Estimates, from a fitted model

Columns: ML-estimated Debye temperature [K]; ML-estimated melting point [K]
AgLa6Mo6 200, 1277
Ge2Rh 340, 1253
Zr0.91Ta0.09 220, 1766
Bi1.9Pb0.1Pd 150, 779
Sr4B3F10 330, 1156
Ta0.8Bi0.2 210, 2072
YbCd2Bi2 140, 878
Zn2SiS4 340, 1435
K6Si3Sb5 180, 920
HfAlSn2 260, 1354
ErPdRh 250, 1760
PrRuPd 200, 1480
Mg0.4Si0.6Al2 430, 933
Fe0.25RhGe 330, 1368
K4Al3Si3Te9Se4 170, 978
GdRbS 190, 1493
Ca2CuMo0.1Te0.9O6 470, 1697
SrCoSi3 (space group I4mm) 440, 1394
Ga3La 290, 1394
NbTaLaVZr 190, 1476
Ba0.1Sn0.9S0.1Te0.9 (space group Fm-3m) 190, 1019
CaVClO3 380, 1307
ZnMnCr4S8 370, 1645
TaNb3In4Ni2O18 460, 1847
CaSi2(ScO4)2 (space group Pnma) 660, 1920
LuGa5Fe 330, 1213
GdAlPb 240, 1476
DyAl3 400, 1617
Sr0.32Ba0.68In5 180, 840
AlIn2Cu5 (space group I4/mcm) 280, 1002
Sm3Sb5Pt 230, 1690
Fe2.66Ge2Ir0.25Pd4.75 270, 1292